Neural-network predictions (not simulated directly)

ZnGeO3 (R-3), H interstitial (H_i), optimal growth conditions for forming the defect; ML-r2SCAN with HSE06 band edges (remark: further charges may be stable); ΔHf (EF = E_VBM + Eg/2): 0.25 eV